Estimates from a network trained on simulations for possibly hypothetical materials.

| Compound | Symmetry | System | Theory | Remark | Result |
|---|---|---|---|---|---|
| Sr$_{2}$CoAl$_{7}$ | No. 123 | - | ML-r²SCAN | - | average sound velocity 4.0 km s⁻¹ |
| Y5Co2Pt2 | Cmce | - | ML-r²SCAN | - | Fermi-level DOS including spin-orbit effects 0.62 per eV per atom |
| Ta$_{7}$Al$_{2}$V$_{7}$W$_{4}$ | No. 65 | - | ML-r²SCAN | - | RMS Fermi velocity 2.7 ×10⁵ m/s |
| orthorhombic Zn₂SnSbS₄ | Pmn2₁ | - | ML-r2SCAN+rVV10 | - | electronic density of states at the Fermi level N(E$_{F}$) 0.19 per eV per atom |
| Ba$_{16}$Sb$_{3}$Au$_{5}$ | No. 8 | - | ML-r²SCAN | - | electronic density of states at the Fermi level N(E$_{F}$) 0.6 per eV per atom |
| monoclinic KLuW$_{2}$O$_{8}$ | - | C$_\text{O}$ center | ML-r2SCAN, against HSE06's band edges | - | depth of the defect's deepest level from the nearer band edge 2.1 eV |
| Sc$_{6}$Te$_{2}$O | No. 12 | - | ML-r2SCAN+rVV10 | - | intensity reflection coefficient at 550 nm 45 % |
| TaV$_{2}$Sn$_{2}$C$_{2}$ | No. 164 | - | ML-PBEsol | - | cell volume per atom 14 Å3/atom |
| NaCu2VSe4 | P-42m | - | ML-r2SCAN+rVV10 | - | bulk modulus B 22 GPa |
| La2Au3In | Imm2 | - | ML-r²SCAN | - | highest plasma frequency ω$_{p}$ in any direction 4.1 eV |
| LaAcCd2P2O2 | P4mm | - | ML-r²SCAN | - | conduction-band density-of-states effective mass 0.4 m0 |
| ReGa$_{26}$As$_{27}$ | No. 216 | V$_\text{Re}$[0] center | ML-r2SCAN+rVV10 | - | total magnetic moment change ΔM upon vacancy formation -0.19 μB |
| amorphous Hf$_{0.56}$Zr$_{0.38}$Al$_{0.06}$O$_{1.026}$N$_{0.629}$ | - | - | ML-r2SCAN+rVV10 | a learned potential made the glass | mean cationic coordination number ⟨CN⟩ 5.9 |
| Fe$_{4}$CoB | No. 123 | - | ML-r²SCAN | - | imaginary part of the dielectric constant due to interband transitions at 0.75 eV 49 |
| Rb$_{3}$Pb$_{2}$UO$_{6}$ | No. 12 | - | ML-r2SCAN+U | - | predicted minimum direct band gap 2.5 eV |
| Ba3Pt2Au3 | Cmcm | - | ML-r²SCAN | - | atomisation energy per atom including spin-orbit effects 4.1 eV per atom |